Machine-learning estimates, not calculations

compound, symmetry, system, functional, remark, result
β-Si3N4, P63/m, Li atom occupying a Si lattice site complexed with a Sc atom occupying a Si lattice site, surrogate HSE06, shallow levels aren't counted, (-1/0) CTL above the VBM 0.96 eV
alpha-quartz GeO2, P3121, Mg atom occupying a Ge lattice site complexed with a Sn atom occupying a Ge lattice site, ML-predicted HSE06, -, association energy (positive if bound) for Mg_Ge⁺² + Sn_Ge⁰ → (Mg_Ge–Sn_Ge)⁺² 0.5 eV
corundum Al2O3, -, "W_i migration, q=+1", estimated r2SCAN, -, migration barrier 2.8 eV
monoclinic HfO2, P21/c, "Ti on Hf's site next to interstitial vanadium (V, which isn't a vacancy)", ML-HSE06, shallow levels aren't counted, (-2/-1) CTL above the VBM 5.16 eV
rutile SnO2, -, As atom occupying a Sn lattice site complexed with an interstitial Mn atom, estimated HSE06, -, association energy (positive if bound) for As_Sn⁺¹ + Mn_i⁰ + e⁻ → (As_Sn–Mn_i)⁰ 1.27 eV
rutile TiO2, P42/mnm, Ge on Ti's site next to Sr on Ti's site, ML-estimated HSE06, shallow levels aren't counted, (-2/0) CTL above the VBM 0.79 eV
beta-SiC, -, interstitial Co atom complexed with an interstitial O atom, ML-predicted HSE06, -, association energy (positive if bound) for Fermi level in the middle of the gap 0.67 eV
wurtzite GaN, P63mc, Ge atom occupying a Ga lattice site complexed with a Mn atom occupying a Ga lattice site, surrogate HSE06, -, association energy (positive if bound) for Fermi level at the conduction band minimum 0.52 eV
cubic Y2O3, Ia-3, C on Y's site next to interstitial Cu, ML-estimated HSE06, shallow levels aren't counted, (-3/-2) CTL above the VBM 4.88 eV
zinc-blende GaP, -, "Zr_i migration, q=+2", estimated HSE06, -, migration barrier 1.82 eV
HfSiO4, I41/amd, Al on Si's site next to B on Hf's site, ML-HSE06, -, association energy (positive if bound) for Al_Si⁻¹ + B_Hf⁻³ → (Al_Si–B_Hf)⁻⁴ -0.66 eV
zinc-blende SiGe, -, "B atom occupying a Si lattice site complexed with a Se atom occupying a Ge lattice site, ordered arrangement of the alloy atoms", ML-estimated HSE06, shallow levels aren't counted, (-1/0) CTL above the VBM 1.08 eV
Si-I, -, substitutional Se impurity complexed with an interstitial Co atom, surrogate HSE06, -, association energy (positive if bound) for Fermi level at the conduction band minimum 0.63 eV
rhombohedral AlLaO3, R-3c, Hf atom occupying a La lattice site complexed with a Ta atom occupying a La lattice site, ML-HSE06, -, association energy (positive if bound) for Hf_La⁰ + Ta_La⁰ → (Hf_La–Ta_La)⁰ 0.34 eV
W, Im-3m, "Fe migration by the vacancy mechanism, bcc, on W's site, paired with a vacancy of W", ML-r2SCAN, -, migration barrier 1.87 eV
zinc-blende GaAs, -, Ba atom occupying a Ga lattice site complexed with a P atom occupying an As lattice site, surrogate HSE06, -, association energy (positive if bound) for Ba_Ga⁺¹ + P_As⁰ → (Ba_Ga–P_As)⁺¹ 0.41 eV
HfZrO4, Pc, "B on Zr's site next to Y on Zr's site, an ordered alloy", surrogate HSE06, -, association energy (positive if bound) for B_Zr⁺¹ + Y_Zr⁻¹ → (B_Zr–Y_Zr)⁰ 1.14 eV
monoclinic ZrO2, -, "Al_i migration, q=+3", ML-estimated r2SCAN, -, migration barrier 2.26 eV
cubic diamond (C), -, interstitial Li atom complexed with an interstitial Li atom, estimated HSE06, -, association energy (positive if bound) for Fermi level at the valence band maximum -0.52 eV
zinc-blende GaSb, F-43m, Li on Ga's site next to P on Ga's site, ML-HSE06, -, association energy (positive if bound) for Fermi level at the conduction band minimum 0.33 eV
zinc-blende InP, F-43m, S atom occupying a P lattice site complexed with an interstitial vanadium atom, surrogate HSE06, -, association energy (positive if bound) for S_P⁺¹ + vanadium_i⁺² → (S_P–vanadium_i)⁺³ -0.71 eV
orthorhombic NiSi, -, O–vacancy pair moving on the Ni sublattice, ML-estimated r2SCAN, -, migration barrier 1.96 eV
diamond-cubic Ge, -, substitutional P impurity complexed with an interstitial Cu atom, surrogate HSE06, -, association energy (positive if bound) for neutral defects 0.12 eV
MgO, Fm-3m, Fe on Mg's site next to Mn on Mg's site, estimated HSE06, -, association energy (positive if bound) for Fe_Mg⁰ + Mn_Mg⁻¹ → (Fe_Mg–Mn_Mg)⁻¹ 0.56 eV
InGaZnO4, P2/m, "Al on In's site next to Li on Zn's site, an ordered alloy", surrogate HSE06, shallow levels aren't counted, (-1/0) CTL below the CBM 2.31 eV
β-Ga2O3, C2/m, "Al on Ga's site next to interstitial vanadium (V, which isn't a vacancy)", ML-predicted HSE06, -, association energy (positive if bound) for Fermi level at the host's own trapped hole's level 0.02 eV
alpha-quartz SiO2, P3221, Y on Si's site next to interstitial Cr, ML-HSE06, -, association energy (positive if bound) for Y_Si⁻¹ + Cr_i⁺² → (Y_Si–Cr_i)⁺¹ 3.25 eV
zinc-blende BN, -, Mg atom occupying a B lattice site complexed with a Zn atom occupying a B lattice site, estimated HSE06, -, association energy (positive if bound) for Mg_B⁻¹ + Zn_B⁻¹ → (Mg_B–Zn_B)⁻² -1.03 eV
wurtzite AlN, -, "Ru_i migration, q=+4", ML-estimated r2SCAN, -, migration barrier 3.01 eV
hexagonal La2O3, P-3m1, Te atom occupying an O lattice site complexed with a Zr atom occupying a La lattice site, surrogate HSE06, shallow levels aren't counted, (+3/+5) CTL below the CBM 4.22 eV
2H-MoS2, P63/mmc, Al on Mo's site next to B on Mo's site, ML-HSE06, -, association energy (positive if bound) for neutral defects 0.71 eV